Surrogate-model predictions

Calculations on Pt(111) on YB6(111) (calcium hexaboride structure) with surrogate r2SCAN+rVV10 (remark: this method has passed no lab check, and failed one on pairs that react) yield a reversible work per unit area to separate the interface into two free surfaces of 3.56 J m-2. With surrogate r2SCAN+rVV10, we obtain for C2/m Nb6C5(110) on Pm-3m ScPt(110) a work per unit area to separate the interface into two free surfaces of 3.52 J m-2. With surrogate r2SCAN+rVV10, we obtain for the cubic ZrIr₃(110)/tetragonal Ba₂ZnN₂(101) interface (remark: this method failed a lab check: work of separation) a work per unit area to separate the interface into two free surfaces of 2.13 J m-2. Calculations on the A15 Nb₃Te(111)/trigonal BaMg₂P₂(0001) interface with surrogate r2SCAN+rVV10 (remark: this method failed a lab check: work of separation) yield a work per unit area to separate the interface into two free surfaces of 2.45 J m-2. Calculations on the tetragonal V₈N(110)/hexagonal TaB₂(101̄2) interface with surrogate r2SCAN+rVV10 yield a work per unit area to separate the interface into two free surfaces of 6.2 J m-2. Calculations on the CsCl-type HoRh(100)/CrB-type TaB(001) interface with surrogate r2SCAN+rVV10 yield a work per unit area to separate the interface into two free surfaces of 4.68 J m-2. With surrogate r2SCAN+rVV10, we obtain for the hexagonal MoN(101̄0)/cubic TiRu(110) interface a work per unit area to separate the interface into two free surfaces of 4.42 J m-2. With surrogate r2SCAN+rVV10, we obtain for the hexagonal C(0001)/CuAu-type NbIr(101) interface a work per unit area to separate the interface into two free surfaces of 0.76 J m-2.